Neither calculated nor measured, every value below is a machine-learned model's estimate of what the named method would find. Some random noise has been added.

ML-estimated r2SCAN+rVV10 predicts the relaxed work of separation (cost per unit area of detaching the film, with the impurity on the more favourable face) for an overlayer of Cu (111) on B2O3 (01-11) (trigonal boria structure) with an amount of silicon equivalent to 1/4 ML at the buried interface (remark: this method failed a lab check: a work of adhesion's change between two substrates) to be 0.3 J m⁻².
According to ML-estimated DFT-r2SCAN, the relaxed work of separation for the TiAl (101)/La2SiO5 (-101) (X1 oxyorthosilicate structure) interface after the addition of carbon at 8.3 atoms per nm² (remark: not checked against measurements) equals about 0.92 J m⁻².
Entry for the defect in diamond cubic Si (Fd-3m) made by adding a single tantalum interstitial to a vacancy whose nearest neighbours include one C (remark: all defects neutral): ML-estimated DFT-HSE06 binding energy of the added interstitial = 4.37 eV.
ML-estimated DFT-HSE06 binding energy (isolated defects minus complex) for neutral defects for a defect pair of a phosphorus substitutional on germanium and a chromium substitutional on silicon in zinc-blende Si<sub>0.5</sub>Ge<sub>0.5</sub> (an ordered alloy): 2.2 eV.
Within the ML-estimated DFT-r2SCAN approximation, the solute segregation energy (energy with the dopant at its preferred interface site less that with it in the semiconductor) for zinc at an interstitial site at the interface of TaNi3 on Si (100) (remark: an idealized interface) takes the value -2.2 eV.
Applied to interstitial copper attached to the Sn3V cluster in α-Ge (remark: all defects neutral), ML-estimated DFT-HSE06 gives the incremental interstitial binding energy as about 1.82 eV.
For interstitial hydrogen trapped by a vacancy decorated with four Be on adjacent substitutional sites in Si-I, we find the ML-estimated DFT-HSE06 attachment energy (one extra neutral interstitial joining a neutral cluster, positive if bound) to be 1.95 eV.
This section concerns the Cu (111)/Si-terminated La2SiO5 (010) (X1 oxyorthosilicate structure) interface with 1.3e15 atoms/cm² of boron (remark: this method failed a lab check: a work of adhesion's change between two substrates), whose separation energy per unit area (after relaxation, impurity kept on the side that minimizes the energy) in ML-estimated r2SCAN+rVV10 is 0.9 J m⁻².
Note that the ML-estimated r2SCAN+rVV10 work of separation for TiN (001) on RuSi (110) (caesium chloride structure) with nitrogen at an areal density of 7.4 nm^-2 where the two meet (remark: this method has passed no lab check, and failed one on pairs that react) is 2.0 J m⁻².
For In (101) on Nb-terminated Nb2AlC (0001) (211 MAX structure) with carbon at a dose of 4.0e14 cm^-2 where the two meet (remark: this method has passed no lab check, and failed one on pairs that react), ML-estimated r2SCAN+rVV10 gives the work of separation (relaxed, with the impurity staying on whichever surface gives the lower energy) as about 2.4 J m⁻².
As for the Pd_i defect trapped by a single N4V defect in diamond cubic Si (remark: all defects neutral), the incremental interstitial binding energy with ML-estimated DFT-HSE06 comes out at 0.5 eV.
Here the binding energy (positive if they attract) (between neutral defects) for v_{Te}–Ni_{i} in zincblende CdTe (F-43m) is given by ML-estimated DFT-HSE06 as 1.57 eV.
The ML-estimated DFT-HSE06 binding energy (positive if they attract) (between neutral defects) for a chromium dopant on a silicon site neighboring an iron dopant on a germanium site in zinc blende Si₀.₅Ge₀.₅ (an ordered alloy) is 1.2 eV.
